Predictions of a model fitted to DFT for materials that may not exist.

ML-r2SCAN+rVV10 gives Sr4GeTe2 (space group P2/c) (at 300 K) an ω at 90% κ$_{ph}$ accumulation of 91 cm-1.